Neural-network predictions:

VTl₂KCl₅ (Immm, #71) by ML-r2SCAN+U+rVV10 => distance to the next valence band of its spin 0.015 eV
UICl₃ (C2/m, #12) by ML-r2SCAN+rVV10 => distance to the next valence band of its spin 0.042 eV
Cs2CaPu3Br6Cl7 (P-31c) by ML-r2SCAN+U => distance to the next valence band of its spin 0.001 eV
K2NaVOF5 (I4mm) by ML-r2SCAN+U => distance to the next valence band of its spin 2.204 eV
CuNaRb₂Br₆ (Fm3̄m, #225) by ML-r2SCAN+rVV10 => distance to the next valence band of its spin 0.001 eV
Cu₂Cs₂Si₄O₁₁ (P1̄, #2) by ML-r²SCAN => distance to the next valence band of its spin 0.015 eV
VTl₂As₂O₁₀ (Pna2₁, #33) by ML-r2SCAN+U => distance to the next valence band of its spin 0.002 eV
YbEuF₂I₂ (P4mm, #99) by ML-r2SCAN+rVV10 => distance to the next valence band of its spin 0.000 eV
Ca4Ni3O10 (Cmce) by ML-r2SCAN+U => distance to the next valence band of its spin 0.003 eV
Rb3Cr(CN)6 (P21/c) by ML-r²SCAN => distance to the next valence band of its spin 0.000 eV
Mo₄WCu₅Ba₁₀O₃₀ (C2/m, #12) by ML-r²SCAN => distance to the next valence band of its spin 0.014 eV
MnGeO₄ (Pbcn, #60) by ML-r2SCAN+rVV10 => distance to the next valence band of its spin 0.021 eV
Fe₂Cd₂BaRb₄F₁₄ (P1̄, #2) by ML-r²SCAN => distance to the next valence band of its spin 1.117 eV
NiBe₄O₅ (Pmn2₁, #31) by ML-r2SCAN+U => distance to the next valence band of its spin 0.012 eV
Cs2FrRuF6 (Fm-3m) by ML-r²SCAN => distance to the next valence band of its spin 0.000 eV
FeMnSr₂Se₄O₁₂ (P1̄, #2) by ML-r2SCAN+U => distance to the next valence band of its spin 0.058 eV